Crystal & Space group & Method & Isochoric specific heat capacity (298 K) [J/(g K)] \\
\hline
Ca$_{2}$OTe & #122 & ML-DFT (r2SCAN) & 0.403 \\
Rb$_{6}$Li$_{5}$Ta$_{3}$Br$_{12}$F$_{16}$ & #44 & ML-r2SCAN+rVV10 & 0.396 \\
AgSnAsS4 & Imma & ML-r2SCAN+rVV10 & 0.376 \\
CsSb$_{2}$Te$_{4}$ & #2 & ML-r2SCAN+rVV10 & 0.195 \\